Estimates, from a fitted model

Columns: ML-estimated ionization energy [eV]; ML-estimated energy gap [eV]; ML-estimated volume modulus [gigapascals]; ML-estimated high-frequency permittivity
CuPrSCl is 5.40, 2.25, 66, 6.3
LaTeBr is 5.72, 1.93, 44.3, 6.9
CoBaSeF (space group No. 129) is 3.96, 1.32, 56, 5.5
Cd$_{6}$Sc$_{2}$Ba$_{3}$P$_{8}$ is 4.11, 1.10, 52, 10.3
BaAg$_{0.1}$Cu$_{0.9}$SeF is 4.36, 2.91, 59, 5.1